# A fitted model's guesses (not calculations)

With ML-r2SCAN, we obtain for Sr2Pt3AlRh4 (space group P-4m2) a ΔHf of -0.56 eV atom⁻¹.
With ML-r2SCAN+rVV10, we obtain for Ge4PS3 (space group P2/c) a ΔHf of -0.15 eV atom⁻¹.
Calculations on Mg5ZnNiAg2Pd10 (space group Pmm2) with ML-r2SCAN yield a ΔHf of -0.48 eV atom⁻¹.
With ML-r2SCAN, we obtain for MgHf2Pt3 (space group Imma) a ΔHf of -1.03 eV atom⁻¹.
With ML-r2SCAN, we obtain for HfGaAl2 (space group I4/mmm) a ΔHf of -0.43 eV atom⁻¹.
Calculations on Mg4SnB2 (space group R3m) with ML-r2SCAN yield a ΔHf of -0.07 eV atom⁻¹.
Calculations on Ga4Bi (space group Imma) with ML-r2SCAN yield a ΔHf of 0.16 eV atom⁻¹.
Calculations on RbPaBr3Cl2 (space group P2_1/c) with ML-r2SCAN+rVV10 yield a ΔHf of -2.05 eV atom⁻¹.